Machine-learning estimates, not calculations

1. MgBr₂(0001) [P3̄m1] covered by PtCoO₂(112̄0) [R3̄m]: ML-r²SCAN+rVV10 (remark: this method failed a lab check: work of separation) work of separation 0.42 J/m²
2. YbIn(110) [Pm3̄m] covered by LaPt₂(100) [Fd3̄m]: ML-r²SCAN+rVV10 work of separation 2.46 J/m²
3. Zr(0001) [P6₃/mmc] covered by Zr₃Te(101) [I4̄]: ML-r²SCAN+rVV10 work of separation 2.96 J/m²
4. FeP₂(101) [Pnnm] covered by HfTe₃(001) [P2₁/m]: ML-r²SCAN+rVV10 (remark: this method failed a lab check: work of separation) work of separation 0.89 J/m²
5. GeS(001) [Pnma] covered by Mg₂Si(110) [Fm3̄m]: ML-r²SCAN+rVV10 work of separation 0.84 J/m²
6. P4/mmm CoPt(100) on R-3m Sr3P2O8(01-12): ML-r²SCAN+rVV10 (remark: this method failed a lab check: work of separation) work of separation 0.81 J/m²
7. Ca(001) coating on CaMoO₄(001): ML-r²SCAN+rVV10 (remark: this method failed a lab check: a work of adhesion's change between two substrates) work of separation 1.39 J/m²
8. Zn(0001) coating on baddeleyite-structured HfO₂(111): ML-r²SCAN+rVV10 (remark: this method failed a lab check: a work of adhesion's change between two substrates) work of separation 0.55 J/m²
9. HfSi(001) [Pnma] covered by Ti₅Te₄(110) [I4/m]: ML-r²SCAN+rVV10 work of separation 1.56 J/m²
10. CuInSe₂(101) [I4̄2d] covered by ScPd₃(100) [Pm3̄m]: ML-r²SCAN+rVV10 (remark: this method failed a lab check: work of separation) work of separation 2.08 J/m²
11. CaF₂(111) [Fm3̄m] covered by ScGe(010) [Cmcm]: ML-r²SCAN+rVV10 (remark: this method failed a lab check: work of separation) work of separation 0.56 J/m²
12. SiO₂(101̄0) [P3₂21] covered by NbSb₂(201̄) [C2/m]: ML-r²SCAN+rVV10 (remark: this method failed a lab check: work of separation) work of separation 1.47 J/m²
13. In₂S₃(001) [I4₁/amd] covered by Ba₃GeO(010) [Pnma]: ML-r²SCAN+rVV10 work of separation 1.11 J/m²
14. Nb₂O₅(100) [C2/c] covered by BiGaO₃(010) [Pcca]: ML-r²SCAN+rVV10 work of separation 0.42 J/m²
15. Ge(110) [Fd3̄m] covered by TaAs₂(201̄) [C2/m]: ML-r²SCAN+rVV10 (remark: this method failed a lab check: work of separation) work of separation 1.57 J/m²
16. P4/mmm MnAl(201) on P63/mmc LiNbO2(0001): ML-r²SCAN+rVV10 (remark: this method failed a lab check: work of separation) work of separation 1.23 J/m²
17. Pm-3m BaZrO3(100) on I-4 Cu2ZnGeTe4(001): ML-r²SCAN+rVV10 work of separation 1.11 J/m²
18. SrS(100) [Fm3̄m] covered by TiPtGe(100) [F4̄3m]: ML-r²SCAN+rVV10 work of separation 1.42 J/m²
19. Pnma LaYO3(001) on Imma MgB7(010): ML-r²SCAN+rVV10 work of separation 1.99 J/m²
20. Ibam SiS2(110) on Cmcm InVO4(011): ML-r²SCAN+rVV10 work of separation 0.23 J/m²
21. Pd(111) coating on LiYF₄(112): ML-r²SCAN+rVV10 (remark: this method failed a lab check: a work of adhesion's change between two substrates) work of separation 0.57 J/m²
22. RuSb₂(110) [Pnnm] covered by Ni₃P(101) [I4̄]: ML-r²SCAN+rVV10 (remark: this method failed a lab check: work of separation) work of separation 2.49 J/m²
23. WC(101̄0) [P6̄m2] covered by NbP(101) [I4₁md]: ML-r²SCAN+rVV10 work of separation 3.45 J/m²
24. ZnAl₂S₄(100) [Fd3̄m] covered by ZnO₂H₂(001) [P2₁2₁2₁]: ML-r²SCAN+rVV10 work of separation 1.52 J/m²